These calculated values have been blurred a little, so none is exact

approximate r2SCAN gives the -2 state of O interstitial in zinc-blende ZnTe a kinetic barrier to long-range diffusion (in all three dimensions) of 1.67 eV.
approximate HSE06 gives Ca on Ga's site next to interstitial Ga in monoclinic Ga2O3 a ε(+2/0) − E_V of 4 eV.
approximate HSE06 predicts that the first-neighbour pair formed by substitutional P on the In site and Be occupying one In site in zinc-blende InP (space group F-43m) has a binding energy for E_F pinned at mid-gap of 0.95 eV.
approximate HSE06 predicts that the first-neighbour pair formed by Ga on the Si sublattice and a single Ga atom replacing Si in silicon has a binding energy (positive if they attract) (Fermi level at the conduction band's bottom) of -1.02 eV.
approximate r2SCAN gives S migration by the interstitial mechanism in InGaAs2 (space group P-4m2) (ordered zinc-blende, charge 0) a hopping barrier for long-range diffusion (within the (0 0 1) plane) of 1.04 eV.
approximate HSE06 predicts that the C-on-O substitution next to Sr substituting for Hf in Hf0.5Zr0.5O2 in hafnia's polar orthorhombic form, with Hf and Zr in alternate (001) planes has an association energy for C_O(+1) + Sr_Hf(-2) → C_O–Sr_Hf(-1) of 0.51 eV.
approximate HSE06 gives interstitial H immediately neighbouring interstitial H in monoclinic ZrO2 a binding energy (positive if they attract) (between neutral defects) of 2.32 eV.
approximate HSE06 gives the nearest-neighbour configuration of the F_N substitutional defect and one Al atom in place of a host Ga atom in wurtzite GaN (space group P63mc) a Fermi-level-dependent binding energy at the valence band's top of -0.06 eV.
approximate r2SCAN gives vacancy-mediated Ti_Co (V_Co partner) in Co (space group P63/mmc) (hcp) a long-range migration barrier (in all three dimensions) of 1.07 eV.
approximate HSE06 predicts that C substituting for Al as a nearest neighbour of the Al monovacancy in alpha-Al2O3 (space group R-3c) (remark: v_Al can rearrange into a lower defect) has a binding energy (positive if they attract) (C_Al(+1) + v_Al(-2) → C_Al–v_Al(-1)) of 2.39 eV.
approximate HSE06 gives Al on Hf's site next to a vacancy of O in m-HfO2 a complex binding energy with E_F at mid-gap of 1.4 eV.
approximate HSE06 gives F substituting for O paired with an O vacancy in rutile GeO2 a complex binding energy, F_O(+1) + v_O(0) + e⁻ → F_O–v_O(0) of 0.65 eV.
approximate HSE06 predicts that vacancy-mediated sulfur diffusion in WSe2 (space group P63/mmc) (bulk 2H, on Se's site, paired with a vacancy of Se, charge 0) has a migration barrier (within the (0 0 1) plane) of 3.27 eV.
approximate r2SCAN gives He in interstitial configuration carrying total charge 0 in ZnS (zinc-blende) a long-range migration barrier (in all three dimensions) of 0.81 eV.
approximate HSE06 gives silicon at an yttrium site beside hafnium on the yttrium site in cubic Y2O3 (space group Ia-3) a 0/-1 ionization level above the VBM of 5.45 eV.
approximate r2SCAN gives Pd migration by the interstitial mechanism in CaF2 (space group Fm-3m) (fluorite-type, charge +2, unpaired electrons: 2) (remark: r2SCAN's barrier changed by -0.37 eV from the smaller supercell to the larger, so it may not be converged in the cell's size) a migration barrier (in all three dimensions) of 2.32 eV.
approximate HSE06 predicts that C on the Si site next to C at a Si site in alpha-quartz SiO2 (remark: C_Si–C_Si(0) may not be converged) has a transition level above valence band (+1/0) of 2.98 eV.
approximate HSE06 gives Cl on S's site next to P on S's site in bulk 2H-MoS2 a binding energy when E_F lies at mid-gap of 0.64 eV.
approximate HSE06 gives Y on Al's site next to interstitial H in wurtzite AlN a charge-neutral pair binding energy of 0.26 eV.
approximate HSE06 predicts that interstitial Ta atoms carrying total charge +2 in BN (space group P63/mmc) (hexagonal, unpaired electrons: 3) has a migration energy (within the (0 0 1) plane) of 1.86 eV.
approximate HSE06 gives the O vacancy beside a Fe_Ti substitution in tetragonal SrTiO3 (remark: sensitive to the host's soft mode; the perfect host can distort, which the reference lacks) a binding energy of the pair in charge state +3 of 0 eV.
approximate HSE06 predicts that interstitial fluorine next to interstitial fluorine in 4H-SiC has a complex binding energy for total charge 0 of 1.67 eV.
approximate HSE06 predicts that substitutional S on the O sublattice diffusing with a O vacancy in charge state +2 in bixbyite In2O3 has a migration barrier (in all three dimensions) of 2.77 eV.
approximate HSE06 gives Ga replacing a Sn atom in rutile SnO2 (space group P42/mnm) a E(0/-1) − E_VBM of 0.69 eV.
approximate HSE06 gives C at a N site beside a B_Si substitution in sinoite (Si2N2O) (remark: B_Si–C_N can rearrange into a lower defect) a 0/-1 thermodynamic level (from VBM) of 2.03 eV.
approximate HSE06 predicts that a vacant Ga site directly beside an interstitial H atom in zinc-blende GaP (space group F-43m) (remark: v_Ga can rearrange into a lower defect) has a Fermi-level-dependent binding energy at the valence band's top of 1.59 eV.
approximate HSE06 predicts that the C_Si-O_i pair in beta-Si3N4 (remark: C_Si–O_i can rearrange into a lower defect; the host may rearrange around O_i(-2)) has a binding energy associated with C_Si(0) + O_i(-2) → C_Si–O_i(-2) of 1.02 eV.
approximate HSE06 predicts that S_O–V_O pair in the 0 charge state in rock-salt MgO has a rate-limiting migration barrier (in all three dimensions) of 5.15 eV.
approximate HSE06 gives a hydrogen atom at an interstitial site beside an yttrium atom occupying a lanthanum site in hexagonal La2O3 a binding energy of the pair in charge state -1 of -0.29 eV.
approximate HSE06 predicts that a single Al vacancy paired with C on the As sublattice at nearest-neighbour distance in zinc-blende AlAs (remark: C_As–v_Al(0) can rearrange into a lower defect; C_As–v_Al can rearrange into a lower defect) has an energy of the 0/-1 transition above the valence band top of 0.43 eV.
approximate HSE06 gives the nearest-neighbour configuration of the V_Ga defect and Mg at a site normally held by Ga in zinc-blende GaAs (space group F-43m) (remark: Mg_Ga–v_Ga(0) can rearrange into a lower defect; the host may rearrange around Mg_Ga–v_Ga(0); Mg_Ga–v_Ga can rearrange into a lower defect; v_Ga can rearrange into a lower defect) a binding energy with the Fermi level at the valence band's top of 0.53 eV.
approximate HSE06 predicts that a missing oxygen atom in rutile TiO2 (remark: sensitive to the host's soft mode) has a ε(+2/+1) above the valence band maximum of 2.92 eV.